# Machine-learning estimates for materials that may not exist

When orthorhombic ScAlO2 (space group Pbca) is calculated with ML-HSE06, the predicted energy band gap is 0.19 eV.

We ran ML-r2SCAN on a learned potential's paths on Ga_{i} diffusion in tetragonal Y2PtGa2 (space group P4/mbm) (path: the easiest) and found that its activation barrier for hopping is 0.43 eV.